| Crystal | Space group | Theory | Predicted band gap Eg [eV] |
|---|---|---|---|
| Mg5Zn6Si2PPt8 | P42mc, no. 105 | ML-r²SCAN | 0.0 |